Task: estimate the ML-r2SCAN+U result for triclinic Ca2Mn(BrO4)2(TeO3)2 (No. 2).
Answer: enthalpy of formation -1.31 eV atom⁻¹

Q: What does ML-GGA-PBEsol give for tetragonal TaVAl2 (No. 139)?
A: The estimated VBM–CBM gap is 0.00 eV.

Q: What does ML-r²SCAN give for Sc4Ni2CoSi4 (C2/m)?
A: The free-carrier plasma frequency is 2.21 eV.

Q: What does ML-r2SCAN+rVV10 give for orthorhombic TlAg47S24 (No. 38) (for T = 300 K)?
A: The isotopically pure lattice thermal conductivity is 0.320 W/m·K.

Q: What does ML-r²SCAN give for tetragonal Ra8HfZr7O24 (No. 139)?
A: The enthalpy of formation is -3.54 eV atom⁻¹.

Task: estimate the ML-r2SCAN+rVV10 result for the (11-20) hexagonal MgNb4O11 surface (No. 182).
Answer: VBM depth below vacuum 7.69 eV

Task: estimate the ML-r2SCAN+rVV10 with HSE06 band edges result for the W (111) [Im-3m]/MgNb2O6 (100) [Pbcn] contact (remark: this method failed a lab check).
Answer: Schottky barrier height for electrons 0.73 eV

Q: What does an ML model of a learned potential give for non-crystalline (SiO2)0.621(Al2O3)0.172(La2O3)0.138(Y2O3)0.069?
A: The density is 3.62 g cm⁻³.

Task: estimate the ML-HSE result for monoclinic K3RbRu2O8 (No. 15).
Answer: high-frequency dielectric constant 2.84

Q: What does ML-r2SCAN+rVV10 with HSE06 band edges give for the CuAl (001) [C2/m]/CdS (110) [F-43m] contact (remark: this method failed a lab check)?
A: The Schottky barrier height for electrons is 0.18 eV.

Q: What does an ML model of a dielectric-dependent hybrid with spin–orbit coupling give for the β-Al0.25In0.5Ga1.25O3/β-Al1.25In0.5Ga0.25O3 interface (substrate: β-Al2O3(−201)) (remark: this method failed a lab check)?
A: The electron barrier from β-Al0.25In0.5Ga1.25O3 into β-Al1.25In0.5Ga0.25O3 is 0.69 eV.

Q: What does ML-HSE06 with spin–orbit coupling give for In0.3125Al0.0625Ga0.625P/AlAs0.0625P0.9375 on AlP(001) (remark: this method failed a lab check)?
A: The hole barrier from In0.3125Al0.0625Ga0.625P into AlAs0.0625P0.9375 is 0.64 eV.

Task: estimate the ML-r²SCAN result for an ErSi/4H-SiC (000-1) Schottky contact.
Answer: interface energy per unit area 2.02 J m⁻²

Task: estimate the ML-r²SCAN result for triclinic Sr2Bi10O17 (No. 1).
Answer: ε∞ (r2SCAN) 4.93

Task: estimate the ML-HSE result for monoclinic NbO3 (No. 12).
Answer: high-frequency dielectric constant 3.93

Task: estimate the ML-r²SCAN result for orthorhombic Mg5Sc3Cr5Rh2S20 (No. 44).
Answer: static dielectric constant κ 11.9